Surrogate-model predictions

zircon-type ZrSiO<sub>4</sub>, Br interstitial migration, 1- charge state; surrogate r2SCAN; migration barrier 0.18 eV
bulk 2H-tungsten disulphide, As interstitial migration, 1+ charge state; ML-estimated HSE06; migration barrier 0.87 eV
zinc-blende gallium(III) phosphide, Hf interstitial migration, 2+ charge state; estimated r2SCAN; migration barrier 1.58 eV
tetragonal rutile stannic oxide, Se-for-O substitution complexed with a Si-for-O substitution; ML-estimated HSE06 (remark: shallow levels aren't counted); (0/1+) thermodynamic transition level above the valence band edge 2.29 eV
hafnium zirconate (HfZrO<sub>4</sub>) in No. 7, Be-for-Hf substitution complexed with a Lu-for-Zr substitution, chemically ordered alloy; estimated HSE06; association energy for Be<sub>Hf</sub> (q = -2) + Lu<sub>Zr</sub> (q = -1) ⇌ (Be<sub>Hf</sub>–Lu<sub>Zr</sub>) (q = -3) (energy released on pairing) -0.08 eV
monoclinic hafnium dioxide, Cd–vacancy pair moving on the Hf sublattice, 6- charge state; ML-predicted HSE06; migration barrier 2.49 eV
beta-Si3N4 in P63/m, P on Si's site next to interstitial Si; ML-HSE06 (remark: shallow levels aren't counted); (2-/1-) thermodynamic transition level above the valence band edge 5.16 eV
4H-SiC in P63mc, Re on C's site next to interstitial Cl; estimated HSE06; association energy for neutral pair from neutral constituents (energy released on pairing) 2.27 eV
c-indium sesquioxide, Re-for-In substitution complexed with a Li interstitial; surrogate HSE06 (remark: shallow levels aren't counted); (3+/4+) thermodynamic transition level below the conduction band edge 1.06 eV
diamond-cubic germanium, substitutional La impurity complexed with a Li interstitial; surrogate HSE06; association energy for La<sub>Ge</sub> (q = -1) + Li<sub>i</sub> (q = +1) ⇌ (La<sub>Ge</sub>–Li<sub>i</sub>) (q = 0) (energy released on pairing) 0.51 eV
beta-gallia in No. 12, Be-for-Ga substitution complexed with a Se-for-O substitution; estimated HSE06 (remark: shallow levels aren't counted); (1+/3+) thermodynamic transition level above the valence band edge 1.49 eV
θ-aluminium oxide, S-for-O substitution complexed with a Be interstitial; surrogate HSE06; association energy for S<sub>O</sub> (q = 0) + Be<sub>i</sub> (q = +2) ⇌ (S<sub>O</sub>–Be<sub>i</sub>) (q = +2) (energy released on pairing) 0.18 eV